Values estimated by a neural network (not first-principles results).

formula, method, remark, result
amorphous N₀.₈La₀.₂O₂.₃ on top of GaN, ML-r²SCAN with hybrid band edges, a learned potential made the glass; this method failed a lab check, CBO (N₀.₈La₀.₂O₂.₃ relative to GaN) 2.50 eV
amorphous Al0.6Y0.4O1.5 on monolayer WSe2, ML-r²SCAN with hybrid band edges, a learned potential made the glass; this method failed a lab check, CBO (Al₀.₆Y₀.₄O₁.₅ relative to WSe₂) 2.06 eV
amorphous Zr₀.₆Si₀.₄O₂ on top of Ge, ML-r²SCAN with hybrid band edges, a learned potential made the glass; this method failed a lab check, CBO (Zr₀.₆Si₀.₄O₂ relative to Ge) 2.81 eV
amorphous TaO₁.₅₂N₀.₆₅ on top of ML WSe₂, ML-r²SCAN with hybrid band edges, a learned potential made the glass; this method failed a lab check, CBO (Ta₁O₁.₅₂N₀.₆₅ relative to WSe₂) -0.05 eV